These calculated values have been blurred a little, so none is exact.

The approximate HSE binding energy E_b for neutral pair from neutral constituents (energy cost of separating the pair) for the (Si_{Hf}–H_{i}) defect complex in tetragonal HfSiO4 (hafnium silicate) (I41/amd) is about 2.6 eV.
In this work, the binding energy E_b for neutral pair from neutral constituents (energy cost of separating the pair) for the (Ag_{Zn}–H_{i}) defect complex in wurtzite zinc oxide (P63mc) at the approximate HSE level is about 2.3 eV.
The binding energy E_b for neutral pair from neutral constituents (energy cost of separating the pair) that approximate HSE assigns to the (Te_{P}–Va_{Ga}) defect complex in zinc-blende gallium phosphide (F-43m) (remark: v_Ga can rearrange into a lower defect) is 3.17 eV.
According to approximate HSE, the binding energy E_b for neutral pair from neutral constituents (energy cost of separating the pair) for C on N's site next to Cd on Ga's site in wurtzite GaN (P63mc) equals about 1.1 eV.
The approximate HSE binding energy E_b for neutral pair from neutral constituents (energy cost of separating the pair) for the (Ga_{Zr}–Si_{Zr}) defect complex in baddeleyite (zirconia) is about 0.98 eV.
Our approximate HSE estimate of the binding energy E_b for neutral pair from neutral constituents (energy cost of separating the pair) for the (Te_{As}–Zn_{Ga}) defect complex in zinc-blende gallium arsenide (F-43m) is about 1.9 eV.
Approximate HSE binding energy E_b for neutral pair from neutral constituents (energy cost of separating the pair) for the (Re_{Mo}–Se_{S}) defect complex in 2H-molybdenum disulfide (P63/mmc) (remark: the donor level of Re_Mo is probably too deep): about 0.16 eV.
Entry for the (Hf_{In}–F_{i}) defect complex in monoclinic InGaZnO4 (IGZO) (P2/m, alloy in an ordered configuration) (remark: Hf_In–F_i can rearrange into a lower defect; F_i can rearrange into a lower defect): approximate HSE binding energy E_b for neutral pair from neutral constituents (energy cost of separating the pair) = 2.6 eV.
For reference, the approximate HSE binding energy E_b for neutral pair from neutral constituents (energy cost of separating the pair) for the (As_{Si}–In_{Si}) defect complex in diamond cubic silicon is 1.95 eV.
We report the approximate HSE binding energy E_b for neutral pair from neutral constituents (energy cost of separating the pair) for Cd on Ga's site next to interstitial Ga in wurtzite GaN (P63mc) as about 3.3 eV.
The approximate HSE value of the binding energy E_b for neutral pair from neutral constituents (energy cost of separating the pair) for Al on Ga's site next to Mg on Ga's site in β-Ga2O3 (C2/m) is 0.06 eV.
[approximate HSE] The binding energy E_b for neutral pair from neutral constituents (energy cost of separating the pair) for the (Cl_{O}–In_{Zn}) defect complex in zincite (zinc oxide) is -0.78 eV.
Approximate HSE | the (O_{S}–Ta_{Mo}) defect complex in 2H-molybdenum disulfide | binding energy E_b for neutral pair from neutral constituents (energy cost of separating the pair) | 0.5 eV
For the binding energy E_b for neutral pair from neutral constituents (energy cost of separating the pair) for the (In_{Sn}–N_{O}) defect complex in rutile tin dioxide, the approximate HSE value is about 1.0 eV.
In approximate HSE, the binding energy E_b for neutral pair from neutral constituents (energy cost of separating the pair) associated with the (Sb_{Si}–F_{i}) defect complex in c-silicon is about 1.34 eV.
The approximate HSE value of the binding energy E_b for neutral pair from neutral constituents (energy cost of separating the pair) for the (Va_{W}–H_{i}) defect complex in 2H-tungsten diselenide is about 2.4 eV.
